Estimates for ideal, clean interfaces

Q: What does ML-predicted r2SCAN+rVV10 give for ruthenium(10-11)/potassium sulfide (111) (remark: this method failed a lab check: work of separation)?
A: The work of separation (WoS) is 0.72 J m⁻².

Task: estimate the ML-predicted r2SCAN+rVV10 result for gadolinium tantalate (010)/TlErS2(0001).
Answer: work of separation (WoS) 0.25 J m⁻²